Learned estimates of DFT results for possibly hypothetical materials (not simulated directly).

At the ML-HSE level, interstitial Zn in ZnIn7W12O48 in P1 (remark: further charges may be stable) shows a trap level Et − Ev (0/-1) of 2.5 eV.

At the ML-r2SCAN+rVV10 level, Fm-3m NbC(100) on P-4m2 InGaAs2(100) [zincblende (110)] (remark: this method failed a lab check) shows an interfacial work of separation of 0.9 J/m^2.

At the ML-r²SCAN level, amorphous Sb17Se75Te8 (remark: a learned potential made the glass) shows a low-frequency dielectric constant of 18.

At the ML-r2SCAN+rVV10 level, Ti3Ba3Sb4 in P4/mmm shows a heat of formation of -0.8 eV atom⁻¹.

According to ML-r²SCAN, Cu3Pd5 in P4/mmm has a G-modulus of 51 GPa.

At the ML-r2SCAN+rVV10 level, GaInZnNa10Se4S5 in C2 (remark: without LO-TO splitting) shows a maximum zone-center phonon frequency (no LO-TO splitting) of 327 cm^-1.

According to ML-r2SCAN with HSE06's shift, amorphous zinc germanium tungsten oxide (Zn0.42Ge0.3W0.28O1.86) (remark: a learned potential made the glass; this method failed a lab check) has an estimated optical band gap (Tauc) of 4.3 eV.

At the ML-r²SCAN level, an isolated Al solute atom in Ni (nickel) in P4132 shows a solution energy referenced to the solute's elemental chemical potential of -1.5 eV.

According to ML-HSE06 + SOC, the CdMgSe (93.75% Cd)–Cd0.6875Mg0.3125Se0.9375Te0.0625 heterointerface on a (110) InAs substrate (remark: this method failed a lab check) has a ΔEv (Cd0.9375Mg0.0625Se relative to Cd0.6875Mg0.3125Se0.9375Te0.0625) of 0.0 eV.

At the ML-HSE level, ScLaRb6P4O16 in P-3m1 shows an optical dielectric constant of 2.6.

At the ML-r²SCAN level, an isolated Al solute atom in Ir (iridium) in Fm-3m shows a solution energy referenced to the solute's elemental chemical potential of -1.7 eV.

At the ML-r2SCAN+rVV10 with HSE06 band edges level, a sulfur interstitial (S_{i}) in Sr4SeS3 in Pm-3m (at the chemical potential limit most favorable to the defect) (remark: further charges may be stable) shows a ΔHf (EF = E_VBM + Eg/2) of 1.6 eV.

According to ML-r²SCAN, In3Zn6Ga2 in C2/m has a plasma energy ħω_p of 6.9 eV.

According to ML-r²SCAN, GaAuTe4(001) surface in C2/m has a surface energy per unit area of 0.2 J/m^2.

According to ML-r2SCAN+rVV10, ZrSiTe/ML SnS has an unrelaxed W_sep of 0.3 J/m^2.

At the ML-HSE level, Pt3CdSr2F18 in P2221 shows an estimated bandgap energy of 4.4 eV.